Task: estimate the ML-DFT (r2SCAN) result for GdPd3 in Pm-3m.
Answer: log-log slope of magnetic moment versus volume -0.1

Task: estimate the ML-r2SCAN+rVV10 result for cadmium(0001) deposited on bismuth oxychloride (001) (matlockite structure) (remark: this method failed a lab check).
Answer: contact angle 104 degrees

Q: What does ML-DFT (r2SCAN) give for AlGa₁₆Y₂ in R3m?
A: The optical absorption per unit volume of a small spherical particle in water between 700 and 1350 nm is 1.7 μm²/μm³.

Task: estimate the ML-r2SCAN+rVV10 shifted to the HSE06 gap result for V₂RaF₁₂ in P4̄m2.
Answer: refractive index perpendicular to the c axis at 589 nm 1.7

Task: estimate the ML-r2SCAN+rVV10 result for Bi₂Rb₃Cs₃ in P4bm (for T = 300 K).
Answer: frequency below which phonons contribute 50% of κL 19 cm^-1

Q: What does ML-r2SCAN shifted to the HSE06 gap give for Li2ScInSi4O12 in C2?
A: The birefringence at 589 nm is 0.020.

Q: What does ML-r2SCAN+rVV10 give for GaMnAg₂Te₄ in I4̄?
A: The specific heat cv at 298 K is 0.23 J/g·K.

Q: What does ML-r2SCAN+U shifted to the HSE06 gap give for CaNiSi2O6 in C2/c?
A: The optical absorption edge at 10 μm⁻¹ (direct transitions only) is 6.7 eV.